Output of a DFT surrogate for possibly hypothetical materials (not first-principles results):

Crystal & Symmetry & Theory & Electron effective mass [m0] \\
\hline
monoclinic La₂CoAg₂W₃O₁₄ & P2₁/c, No. 14 & ML-r2SCAN+U & 3.7 \\
tetragonal Cu₄HfO₄ & P4₁22, No. 91 & ML-DFT (r2SCAN) & 1.02 \\
triclinic K₃Al₄Zn₃In₄As₁₁ & P1̄, No. 2 & ML-r2SCAN+rVV10 & 0.151 \\
orthorhombic Ag₂SnOSe₂ & Cmc2₁, No. 36 & ML-r2SCAN+rVV10 & 0.124 \\